Surrogate-model predictions

Nb3Te(111) covered by Mn2Au(110); ML-estimated r²SCAN+rVV10; W_sep 2.9 J m⁻²